Estimates, from a fitted model

Columns: ML-estimated fundamental band gap [eV]; ML-estimated Debye characteristic temperature [K]; ML-estimated rigidity modulus [GPa]; ML-estimated volume per atom V₀ [Å³]
SbAsO2.6S0.4 is 3.2 236 17.5 16.9
Al0.72Sb1.28Se0.15 is 1.0 242 25.2 28
AuTaO4 is 2.4 304 52 12.8
VYS2O8 is 2.8 418 34.5 12.5
RuS1.94O0.01 is 1.4 548 132 14.6
Cs2AgBi0.64Sb0.36Br6 is 2.1 138 8.9 36
Fe0.8Co0.2Br2 is 3.8 159 10.1 26
Nb2Cs3SbS11 is 2.0 177 9.6 29
Fe2O9Cr2 is 1.5 451 40.4 12.8
Be0.96Mg0.04Te is 2.9 323 37.9 23
ZnMgTe2 is 2.7 207 16.6 30
CuH2C2N4 is 2.9 284 9.4 10.7
Ir6In32Se21 is 0.9 194 25.1 25
CuIn0.5Ga0.5S1.88Se0.12 is 1.8 304 30.3 20
Ga4EuK2Te8 is 1.2 146 11.2 33
SnSrN2 is 1.8 434 79 14.6